# Surrogate-model predictions for possibly hypothetical materials (not simulated directly)

[ML-r2SCAN meta-GGA] Ba2La2Mg3As2H10 (R-3): hole effective mass mp* = 0.87 m_e
[ML-r2SCAN meta-GGA] α-aluminum, dilute limit of Y doping: heat of solution ΔH_sol from the pure element = -0.67 eV
[ML-HSE06 + SOC] junction between Al0.5Ga0.5As and In0.3125Ga0.6875P0.9375Sb0.0625 grown on Si(001) (remark: this method failed a lab check): valence band offset of Al0.5Ga0.5As with respect to In0.3125Ga0.6875P0.9375Sb0.0625 = -0.01 eV
[ML-GW (G0W0@r²SCAN)] RbSc7Ge4S18 (Pmm2): estimated energy gap = 2.88 eV